Machine-learned estimates follow: all values approximate what the named method would give, and none is a calculation or measurement. Some random noise has been added.

The ML-estimated HSE06 functional places the binding energy for neutral defects (isolated defects minus complex) for In on B's site next to Pt on B's site in h-BN (P63/mmc) at 1.6 eV.
The ML-estimated HSE06 result for the binding energy of the complex (positive if bound) for neutral pair from neutral constituents of Au replacing Sn next to an interstitial S atom in α-stannous oxide (P4/nmm, No. 129) is 0.18 eV.
Method: ML-estimated HSE06; property: association energy (energy cost of separating the pair) for neutral pair from neutral constituents; structure: F on O's site next to interstitial Ag in theta-Al2O3 (C2/m); value: about 0.3 eV.
Note on In on Ga's site next to P on O's site in β-Ga2O3 (C2/m): E_b for neutral defects (energy released on pairing) with ML-estimated HSE06 is -0.3 eV.
Within the ML-estimated HSE06 approximation, the pair binding energy (positive = bound) for neutral pair from neutral constituents for a pair made of interstitial Li and substitutional As on the O site in beta-Ga2O3 takes the value about 1.70 eV.
The ML-estimated HSE06 value of the pairwise binding energy for a single vanadium adatom adjacent to Li occupying one Te site in ML MoTe₂ (remark: all defects neutral) is 1.1 eV.
Estimated association energy (neutral pair from neutral constituents, > 0 is attractive) for Coᵢ–Taᵢ in 2H-tungsten(IV) selenide (P6₃/mmc) (ML-estimated HSE06): about 1.5 eV.
The predicted association energy (energy released on pairing) for neutral pair from neutral constituents for the Ti interstitial complexed with a substitutional As impurity at the N site in β-Si3N4, using ML-estimated HSE06, is 0.7 eV.
The ML-estimated HSE06 prediction for the pair binding energy (neutral defects, > 0 is attractive) of the zirconium-fluorine pair (Zrᵢ–F_O) in rhombohedral LaAlO₃ (No. 167) is about -0.2 eV.
Entry for the Ta_i–Ni_In pair in cubic indium sesquioxide: ML-estimated HSE06 binding energy (neutral pair from neutral constituents, positive means attraction) = 3.91 eV.
Next is the arsenic–silicon complex (As_La–Si_O) in hexagonal lanthanum oxide (#164), where ML-estimated HSE06 puts the Eb (neutral defects, positive means attraction) at 5.2 eV.
Within ML-estimated HSE06, the pairing energy (> 0 is attractive) for neutral defects for a defect pair of Nb in an interstitial position and Hf incorporated on the Ti sublattice in rutile TiO2 (P42/mnm) comes to 0.37 eV.
The E_bind (neutral pair from neutral constituents, positive = bound) for Mg on In's site next to interstitial Ru in zinc-blende InP (F-43m), according to ML-estimated HSE06, is 1.7 eV.
The value we adopt for the ML-estimated HSE06 E_bind (isolated defects minus complex) for neutral pair from neutral constituents of the S–Ba complex (Sᵢ–Ba_La) in rhombohedral lanthanum aluminum oxide is 0.9 eV.
